Machine-learning estimates, not calculations

Calculations on tetragonal NdOBr(001) deposited on orthorhombic SrCaSi(001) with ML-r2SCAN+rVV10 yield a work of separation of 0.45 J/m².